crystal	symmetry	theory	best-axis ρλ [×10⁻¹⁶ Ω m²]
ZnIr4B3	#12	ML-r²SCAN	9.9
Bi2AgMg8	#12	ML-r²SCAN	17.9
Sn3CuLiGe3Te8	#139	ML-r2SCAN+rVV10	49.0
Ir2ZrScLa	#119	ML-r²SCAN	16.3
Bi6La5Sr	#12	ML-r2SCAN+rVV10	40.1
AgY2	#62	ML-r²SCAN	22.2
NiCo2Mn2Sb2	#31	ML-r²SCAN	15.0
SrK2Te	#139	ML-r2SCAN+rVV10	41.0